formula; method; remark; electron barrier from the first layer into the second [eV]
LaScO3/La0.5Y0.5ScO3 on SrHfO3(001); an ML model of a dielectric-dependent hybrid with spin–orbit coupling; this method failed a lab check; 0.02